A fitted model's guesses for known or invented materials (not first-principles results):

Ca5Re2N6 (I-42m) | ML-r2SCAN | hole effective mass 2.74 m₀